# Values estimated by a neural network for possibly hypothetical materials (not first-principles results)

Calculations on a-(Y2O3)0.333(SiO2)0.533(MgO)0.133 with ML-r2SCAN (remark: a learned potential made the glass) yield a formation energy per atom (ΔE_f) of -3.4 eV atom⁻¹. With ML-r2SCAN, we obtain for amorphous La55Se45 oxynitride with 34% N (remark: a learned potential made the glass) a formation energy per atom (ΔE_f) of -2.2 eV atom⁻¹. Calculations on a-Si18Sb14Te31Se37 (at.%) with ML-r²SCAN+D3 (remark: a learned potential made the glass) yield a formation energy per atom (ΔE_f) of -0.2 eV atom⁻¹. Calculations on amorphous Mg48Al30Sr12As10 oxide with ML-r2SCAN (remark: a learned potential made the glass) yield a formation energy per atom (ΔE_f) of -2.9 eV atom⁻¹. With ML-r2SCAN, we obtain for amorphous Al95Sc5 oxynitride with 37% N (remark: a learned potential made the glass) a formation energy per atom (ΔE_f) of -2.4 eV atom⁻¹. Calculations on glassy Si–Y–Ta–O (15.6 at.% Si, 11.2 at.% Y, 7.1 at.% Ta and 66 at.% O) with ML-r2SCAN (remark: a learned potential made the glass) yield a formation energy per atom (ΔE_f) of -3.2 eV atom⁻¹. With ML-r²SCAN+D3, we obtain for amorphous As42Ga12Te46 (remark: a learned potential made the glass) a formation energy per atom (ΔE_f) of 0.0 eV atom⁻¹. Calculations on a-Ga5Ge33S62 (at.%) with ML-r²SCAN+D3 (remark: a learned potential made the glass) yield a formation energy per atom (ΔE_f) of -0.3 eV atom⁻¹. Calculations on a-Y0.45Si0.34Al0.21O1.342N0.219 with ML-r2SCAN (remark: a learned potential made the glass) yield a formation energy per atom (ΔE_f) of -3.1 eV atom⁻¹. With ML-r2SCAN, we obtain for a-Si0.57Sc0.29Al0.14O1.298N0.325 (remark: a learned potential made the glass) a formation energy per atom (ΔE_f) of -2.7 eV atom⁻¹. With ML-r2SCAN, we obtain for a-Si0.55Al0.26Ta0.19O1.554N0.274 (remark: a learned potential made the glass) a formation energy per atom (ΔE_f) of -2.6 eV atom⁻¹. Calculations on a-Si10As15Se75 (at.%) with ML-r²SCAN+D3 (remark: a learned potential made the glass) yield a formation energy per atom (ΔE_f) of -0.1 eV atom⁻¹. With ML-r2SCAN, we obtain for a-(SiO2)0.451(Y2O3)0.156(MgO)0.254(SrO)0.139 (remark: a learned potential made the glass) a formation energy per atom (ΔE_f) of -3.3 eV atom⁻¹. With ML-r2SCAN, we obtain for a-(SiO2)0.701(La2O3)0.143(Ta2O5)0.117(Y2O3)0.039 (remark: a learned potential made the glass) a formation energy per atom (ΔE_f) of -3.2 eV atom⁻¹. Calculations on a-Ta0.31Si0.28Y0.28Ti0.13O1.204N0.541 with ML-r2SCAN (remark: a learned potential made the glass) yield a formation energy per atom (ΔE_f) of -2.6 eV atom⁻¹. With ML-r2SCAN, we obtain for a-Si0.56Sc0.35Al0.09O1.362N0.279 (remark: a learned potential made the glass) a formation energy per atom (ΔE_f) of -2.8 eV atom⁻¹.